formula & symmetry & functional & modulus of hydrostatic compression [GPa] \\
\hline
Cl5Fr2OTa & #107 & ML-r²SCAN+rVV10 & 21 \\
Ba2O6PtPu & #12 & ML-r2SCAN & 117 \\
SrCuOP & P63mc & ML-r2SCAN & 77 \\
Pd3Rh5 & #123 & ML-r2SCAN & 231 \\
Co7FeHf7MgW8 & #160 & ML-r2SCAN & 196 \\
MnMo6Se8 & #148 & ML-r2SCAN & 53 \\
CaN2Ni & #12 & ML-r2SCAN & 79 \\
BCoO3 & #61 & ML-r2SCAN & 229 \\
Ga2Sn2Sr3 & #71 & ML-r2SCAN & 40 \\
GaRh2Y5 & #140 & ML-r2SCAN & 65 \\
CaFeGe2Sb & #119 & ML-r2SCAN & 62 \\
MnS4SnY & #2 & ML-r2SCAN & 38 \\
CaCu2SiSe4 & I-42m & ML-r2SCAN & 54 \\
AsRhY2 & #38 & ML-r2SCAN & 94 \\
MgO7P2 & #2 & ML-r²SCAN+U & 42 \\
BaIn2P2 & #194 & ML-r²SCAN+rVV10 & 56 \\